{"formula": "Ir(111) coating on ZnF2(100)", "xc": "ML-r2SCAN+rVV10 with HSE06 band edges", "electron Schottky barrier [eV]": 2.29}
{"formula": "HgSrGeS4", "sg": "Ama2", "xc": "ML-HSE06", "predicted band-gap energy [eV]": 2.85}
{"formula": "amorphous Si0.56Ta0.26Zn0.18Ox", "xc": "ML-r2SCAN with HSE06's shift", "remark": "a learned potential made the glass; this method failed a lab check", "predicted E_Tauc [eV]": 5.22}
{"formula": "amorphous SiO2–HfO2 dielectric stack incorporating a layer of Li–P–O with cation fractions of 50% Li and 50% P", "xc": "ML-r²SCAN", "remark": "a learned potential made the glass; this method failed a lab check; the HfO2 is largely crystalline", "threshold voltage shift ΔV_th [V]": -0.735}
{"formula": "Hf2B3", "sg": "Cmcm", "xc": "ML-r2SCAN+rVV10", "predicted band-gap energy [eV]": 0.00}
{"formula": "Pna21 ZnSiN2(120) on P42/nmc ZrO2(001)", "xc": "ML-r2SCAN+rVV10", "remark": "this method failed a lab check", "separation work [J m⁻²]": 2.34}
{"formula": "GaN", "sg": "P63mc", "case": "boron incorporated on the gallium sublattice", "xc": "ML-r²SCAN", "remark": "further charges may be stable", "transition level ε(+/0) measured from the VBM [eV]": 0.01}
{"formula": "GaCuNiCa", "sg": "R3m", "xc": "ML-r²SCAN", "predicted band-gap energy [eV]": 0.00}
{"formula": "amorphous Ge0.41Al0.23Mg0.2B0.16Ox", "xc": "ML-r²SCAN", "remark": "a learned potential made the glass", "static dielectric constant": 7.7}
{"formula": "AlYSe2", "sg": "R-3m", "xc": "ML-r2SCAN+rVV10", "predicted band-gap energy [eV]": 0.00}
{"formula": "LaRbSeS", "sg": "R3m", "case": "strontium incorporated on the rubidium sublattice", "xc": "ML-r2SCAN+rVV10 with HSE06 band edges", "remark": "further charges may be stable", "transition level ε(0/-) measured from the VBM [eV]": 3.20}
{"formula": "V(110) coating on YAlO3(100)", "xc": "ML-r2SCAN+rVV10 with HSE06 band edges", "electron Schottky barrier [eV]": 2.53}
{"formula": "R3m InSe(0001) on F-43m SiGe(110)", "xc": "ML-r2SCAN+rVV10 with HSE06 band edges", "valence band offset of InSe with respect to SiGe [eV]": -0.50}
{"formula": "cubic Ca3AsN", "xc": "ML-HSE06", "E_f [eV atom⁻¹]": -1.15}
{"formula": "SmHS", "sg": "P63/mmc", "case": "oxygen incorporated on the sulfur sublattice", "xc": "ML-DD-RSH-CAM", "remark": "further charges may be stable; 4f levels left out", "transition level ε(+/0) measured from the VBM [eV]": 0.20}
{"formula": "Al5Co", "sg": "I4/mcm", "xc": "ML-r²SCAN", "bulk modulus B_0 [GPa]": 110}